These calculated values have been blurred a little, so none is exact

compound & space group & system & functional & remark & result \\
\hline
polar orthorhombic HfO2 & - & Sc_Hf-Si_Hf pair & approximate HSE06 & the host may rearrange around Sc_Hf–Si_Hf(+1); the host may rearrange around Sc_Hf–Si_Hf(+2) & E(+2/+1) − E_VBM 0.25 eV \\
wurtzite GaN & P63mc & Li on Ga's site next to Li on Ga's site & approximate HSE06 & Li_Ga–Li_Ga(-4) may not be converged & binding energy (attraction positive) for Li_Ga(-2) + Li_Ga(-2) → Li_Ga–Li_Ga(-4) -1.96 eV \\
hexagonal La2O3 & - & Zr on the La sublattice with F at a site normally held by O as its nearest neighbour & approximate HSE06 & a level of Zr_La(0) may be missing & binding energy (positive if they attract) (F_O(+1) + Zr_La(0) → F_O–Zr_La(+1)) -0.04 eV \\
wurtzite AlN & - & S at a site normally held by N and the Si-on-Al substitution side by side & approximate HSE06 & - & ε(+2/+1) referenced to the valence band edge 4.37 eV \\
α-Al2O3 & - & La substituting for Al directly beside Ca on the Al sublattice & approximate HSE06 & - & transition level above valence band (0/-1) 1.63 eV \\
monoclinic ZrO2 & P21/c & F atom occupying an O site next to F on the O site & approximate HSE06 & - & binding energy (positive if they attract) (between neutral defects) -0.28 eV \\
cubic Sc2O3 & Ia-3 & F_O-Mg_Sc pair & approximate HSE06 & - & energy lowering upon pairing, F_O(+1) + Mg_Sc(0) → F_O–Mg_Sc(+1) 0.26 eV \\
Hf0.5Zr0.5O2 in hafnia's polar orthorhombic form, with Hf and Zr in alternate (001) planes & - & nearest-neighbor pair of an yttrium atom occupying a hafnium site and titanium substituting for hafnium & approximate HSE06 & - & distance of the 0/-1 level below the conduction band 5.22 eV \\